Values estimated by a neural network for known or invented materials

ML-r²SCAN+rVV10 with HSE06 band edges run on tetragonal NbAs(001) on top of β-TeO₃(123̄2) (remark: this method failed a lab check) finished: n-type barrier height = -0.33 eV
ML-r²SCAN+rVV10 run on GeSiS₄ [P2₁/c, No. 14] finished: K_0 = 14.4 GPa
ML-r²SCAN+rVV10 run on TeS2 [P1] finished: CBM effective mass = 0.64 m_0
ML-r2SCAN meta-GGA run on Mg₃Rh₄Sn [P4/mmm, No. 123] finished: K_0 = 147 GPa
ML-r²SCAN+rVV10 with HSE06 band edges run on Cd(0001) on orthorhombic perovskite-type NaTaO₃(010) finished: n-type barrier height = 0.46 eV
ML-r2SCAN meta-GGA run on Li₃AlAs₂(013) surface [Ibam, No. 72] finished: ionisation energy = 3.88 eV
ML-r²SCAN+rVV10 run on melt-quenched amorphous Sn₆₁S₂₄As₁₅ (remark: a learned potential made the glass) finished: Young's modulus = 38.4 GPa
ML-r²SCAN+U run on NbW₃(PO₄)₆ [P1̄, No. 2] finished: K_0 = 59 GPa
ML-r²SCAN+rVV10 run on melt-quenched amorphous Ga₂O₃-ZrO₂ (34.2 mol% Ga₂O₃, balance ZrO₂) (remark: a learned potential made the glass) finished: density = 5.32 g/cm^3
ML-r2SCAN meta-GGA run on VP in contact with AlGaAs₂(001) finished: specific interfacial energy = 1.51 J m⁻²
ML-r²SCAN with HSE06's shift run on melt-quenched amorphous Al₂O₃/P₂O₅-doped SiO₂ (12.9 mol% Al₂O₃ and 4.1 mol% P₂O₅) (remark: a learned potential made the glass; this method failed a lab check) finished: estimated band gap energy by the Tauc method = 7.04 eV
ML-r2SCAN meta-GGA run on NaZn₅ [P6/mmm, No. 191], neutral Na monovacancy, Na-rich finished: ΔE_f = 1.19 eV